Approximate values from a learned model for materials that may not exist (not simulated directly):

rubidium molybdate [C2/m, no. 12] by ML-DFT-r2SCAN -> ε(0) 6.3